Surrogate-model predictions

| compound | theory | work of separation [J/m²] |
|---|---|---|
| CaZn2P2(10-11)/SiS2(010) stack | ML-estimated r2SCAN+rVV10 | 0.26 |